Neural-network predictions

With ML-r2SCAN with HSE06 band edges, we obtain for a La(Ba) center in orthorhombic BaTi4O9 in Pmmn (at the defect's most favorable μ limit) (remark: further charges may be stable) a formation energy ΔE_f with the Fermi level at the center of the bandgap of -0.9 eV.
With ML-r2SCAN with HSE06 band edges, we obtain for a H(i) center in tetragonal Ag2InGaS4 in I-4 (at the defect's most favorable μ limit) (remark: further charges may be stable) a formation energy ΔE_f with the Fermi level at the center of the bandgap of 1.1 eV.
With ML-r2SCAN+rVV10 with HSE06 band edges, we obtain for Li on Cd's site in Cd5TeS4 in I-4m2 (in the growth that favours it most) (remark: further charges may be stable) a formation energy ΔE_f with the Fermi level at the center of the bandgap of 0.3 eV.
With ML-r2SCAN with HSE06 band edges, we obtain for a Se(Tl) center in monoclinic CsTlSe2 in C2/c (at the defect's most favorable μ limit) (remark: further charges may be stable) a formation energy ΔE_f with the Fermi level at the center of the bandgap of 0.9 eV.
Calculations on a Pb(Bi) center in orthorhombic BiVO4 (at the defect's most favorable μ limit) with ML-r2SCAN with HSE06 band edges (remark: further charges may be stable) yield a formation energy ΔE_f with the Fermi level at the center of the bandgap of 0.4 eV.
Calculations on a Ge(Li) center in triclinic Li8Ta2O9 in P-1 (at the defect's most favorable μ limit) with ML-r2SCAN with HSE06 band edges (remark: further charges may be stable) yield a formation energy ΔE_f with the Fermi level at the center of the bandgap of 0.5 eV.
Calculations on an As(O) center in orthorhombic LaSb3O9 in Cmcm (at the defect's most favorable μ limit) with ML-r2SCAN with HSE06 band edges (remark: further charges may be stable) yield a formation energy ΔE_f with the Fermi level at the center of the bandgap of 3.4 eV.
With ML-r2SCAN+rVV10 with HSE06 band edges, we obtain for a V(Cd) center in rhombohedral CdIn4Sb4Te in R3m (at the defect's most favorable μ limit) (remark: further charges may be stable) a formation energy ΔE_f with the Fermi level at the center of the bandgap of 1.2 eV.
With ML-r2SCAN+rVV10 with HSE06 band edges, we obtain for a Sc(W) center in rhombohedral Bi6WO12 in R-3 (at the defect's most favorable μ limit) (remark: further charges may be stable) a formation energy ΔE_f with the Fermi level at the center of the bandgap of 0.4 eV.
Calculations on an O(P) center in tetragonal CuAl3P2Se2 in P-4m2 (at the defect's most favorable μ limit) with ML-r2SCAN with HSE06 band edges (remark: further charges may be stable) yield a formation energy ΔE_f with the Fermi level at the center of the bandgap of 3.0 eV.
With ML-r2SCAN+rVV10 with HSE06 band edges, we obtain for a N(Te) center in monoclinic GaTe in C2/m (at the defect's most favorable μ limit) (remark: further charges may be stable) a formation energy ΔE_f with the Fermi level at the center of the bandgap of 1.7 eV.
With ML-r2SCAN with HSE06 band edges, we obtain for Pm on Dy's site in Dy2O3 in C2/m (in the growth that favours it most) (remark: further charges may be stable) a formation energy ΔE_f with the Fermi level at the center of the bandgap of 0.2 eV.